Machine-learning estimates for materials that may not exist (not simulated directly):

We ran ML-r²SCAN+rVV10 on monoclinic In₄Hg₃Sb₆P₄ (P2/m) (remark: without LO-TO splitting) and found that its maximum zone-center phonon frequency (no LO-TO splitting) is 334 cm-1.

We ran ML-r²SCAN+rVV10 with HSE06 band edges on N on Se's site in Mg2P2Se6 (R-3) (remark: further charges may be stable) and found that its trap level Et − Ev (0/-) is 0.5 eV.

When monoclinic Ca₂LaMoO₅N (P2₁) is calculated with ML-DFT-HSE06, the ε∞ is 4.2.

When orthorhombic Na₂Hf₂GeSeS₅ (Amm2) is calculated with ML-DFT-r2SCAN, the direction-averaged coefficient of linear thermal expansion (CLTE) at room temperature is 17 ppm/K.

We ran ML-DFT-r2SCAN on tetragonal TaCoGa₅ (P4/mmm) and found that its B0 is 132 GPa.

We ran ML-r²SCAN+rVV10 on orthorhombic RbKMgCl₄ (Pnma) (T = 300 K) and found that its lattice thermal conductivity without isotope scattering is 0.5 W/mK.

When Sc vacancy in Sc2O2Se (P63/mmc) (in the growth that favours it most) is calculated with ML-r²SCAN with HSE06 band edges (remark: further charges may be stable), the formation energy with the Fermi level at midgap is 1.5 eV.

We ran ML-DFT-r2SCAN on tetragonal ZnTiMoO₆ (P-42₁m) and found that its B0 is 185 GPa.

When P-6m2 WC(11-20) on P-3m1 SnS2(0001) is calculated with ML-r²SCAN+rVV10 (remark: this method failed a lab check), the interface separation energy is 2.0 J m-2.

When P63/mmc Ti(10-10) on R3m GeTe(11-20) is calculated with ML-r²SCAN+rVV10 with HSE06 band edges (remark: this method failed a lab check), the Schottky barrier Φn is 0.5 eV.

When a P6₃/mmc Zr₂InN(0001) contact to Pm-3m K₃AuO(110) is calculated with ML-r²SCAN+rVV10 with HSE06 band edges (remark: this method failed a lab check), the Schottky barrier Φn is 0.8 eV.

When tetragonal Ni₈Li (I4/mmm) is calculated with ML-DFT-PBEsol, the electrical resistivity at 300 K is 3.1 μΩ cm.